Estimates for ideal, clean interfaces

the cubic Cs2ZrCl6(110)/monoclinic La2SiO5(100) interface was studied in estimated r2SCAN+rVV10, where its work of separation equals 0.35 J/m².
the rhombohedral LaCuO3(01-12)/cubic TbHg(100) interface was studied in estimated r2SCAN+rVV10, where its work of separation equals 7.06 J/m².
Within estimated r2SCAN+rVV10, the cubic Ni(110)/orthorhombic BiInO3(100) interface (remark: this method failed a lab check: work of separation) is found to have a work of separation of 1.87 J/m².
Within estimated r2SCAN+rVV10, the tetragonal La2BiO2(101)/monoclinic BiVO4(110) interface (remark: this method failed a lab check: work of separation) is found to have a work of separation of 1.3 J/m².